{"compound": "RuCr₂", "space_group": "Pnma", "method": "ML-r2SCAN meta-GGA", "worst-axis ρ_0λ [×10⁻¹⁶ Ω m²]": 28.2}
{"compound": "Ru2WSi", "space_group": "P4/mmm", "method": "ML-r2SCAN meta-GGA", "worst-axis ρ_0λ [×10⁻¹⁶ Ω m²]": 15.4}
{"compound": "Zr₃Cu₅", "space_group": "I4/mmm", "method": "ML-r2SCAN meta-GGA", "worst-axis ρ_0λ [×10⁻¹⁶ Ω m²]": 49.2}
{"compound": "Nd₆Y₈AlPd₅Pt₈", "space_group": "I4/mmm", "method": "ML-r2SCAN meta-GGA", "worst-axis ρ_0λ [×10⁻¹⁶ Ω m²]": 35.2}
{"compound": "Sr₄Mg₅Pd₂Rh₃", "space_group": "P4/mmm", "method": "ML-r2SCAN meta-GGA", "worst-axis ρ_0λ [×10⁻¹⁶ Ω m²]": 33.3}
{"compound": "La10Si3Sb3", "space_group": "P-62m", "method": "ML-r2SCAN meta-GGA", "worst-axis ρ_0λ [×10⁻¹⁶ Ω m²]": 46.6}
{"compound": "YAl₂C₂", "space_group": "P3̄m1", "method": "ML-r2SCAN meta-GGA", "worst-axis ρ_0λ [×10⁻¹⁶ Ω m²]": 160}
{"compound": "NbZr₃Zn₄", "space_group": "P4/mmm", "method": "ML-r2SCAN meta-GGA", "worst-axis ρ_0λ [×10⁻¹⁶ Ω m²]": 55}
{"compound": "Ni₆Pt₅Cu", "space_group": "Immm", "method": "ML-r2SCAN meta-GGA", "worst-axis ρ_0λ [×10⁻¹⁶ Ω m²]": 9.8}
{"compound": "Mn₇AlV₅In₅", "space_group": "I4/mmm", "method": "ML-r2SCAN meta-GGA", "worst-axis ρ_0λ [×10⁻¹⁶ Ω m²]": 49.6}
{"compound": "FePt₉Sn₂", "space_group": "P4/mmm", "method": "ML-r2SCAN meta-GGA", "worst-axis ρ_0λ [×10⁻¹⁶ Ω m²]": 39.6}
{"compound": "Sr₁₂Sc₄InCu₇Pd₆", "space_group": "P1̄", "method": "ML-r2SCAN meta-GGA", "worst-axis ρ_0λ [×10⁻¹⁶ Ω m²]": 50.0}
{"compound": "La₄AgAl₃", "space_group": "P4/mmm", "method": "ML-r2SCAN meta-GGA", "worst-axis ρ_0λ [×10⁻¹⁶ Ω m²]": 33.0}
{"compound": "NiMnSb", "space_group": "Pnma", "method": "ML-r2SCAN meta-GGA", "worst-axis ρ_0λ [×10⁻¹⁶ Ω m²]": 26.3}
{"compound": "ZrRh5Ge", "space_group": "P4/mmm", "method": "ML-r2SCAN meta-GGA", "worst-axis ρ_0λ [×10⁻¹⁶ Ω m²]": 11.9}
{"compound": "VCu₂Zn", "space_group": "Pmmm", "method": "ML-r2SCAN meta-GGA", "worst-axis ρ_0λ [×10⁻¹⁶ Ω m²]": 18.5}